Approximate values from a learned model for known or invented materials (not simulated directly):

Ti7V3Zn4Rh12 (P1)
functional: ML-r²SCAN
volume: 14.2 Å³ per atom

TlZn2Br5 (C2)
functional: ML-r2SCAN + SOC
r2SCAN gap with the coupling: 3.66 eV